formula, symmetry, system, theory, E_vac − E_VBM [eV]
monoclinic Na₃Tl₆CrSe₆(100) surface, "P2₁/m, #11", -, ML-r²SCAN+rVV10, 4.03
orthorhombic ZnGeN₂(110) surface, "Pna2₁, #33", -, ML-r2SCAN, 5.37
monoclinic La₈MgHf₄O₂₀(210) surface, "Pm, #6", -, ML-r2SCAN, 2.95
triclinic C₄H₁₂F₂Ga₂N₂O₈P₂(20-3) surface, "P-1, #2", -, ML-r²SCAN+rVV10, 7.02
Ti3Ni3SeS2O18, P42nm, (110) surface, ML-r²SCAN+U, 7.26
monoclinic Rb₂HgSe₂(201) surface, "C2/m, #12", -, ML-r²SCAN+rVV10, 4.20
tetragonal TlPdPS₄(103) surface, "I4/mcm, #140", -, ML-r²SCAN+rVV10, 5.55
RbLiGeF6, P312, (10-12) surface, ML-r2SCAN, 8.80